monoclinic Sr₂Fe₃O₆F₆ (C2/c) by ML-DFT-r2SCAN => ΔEf -2.41 eV/atom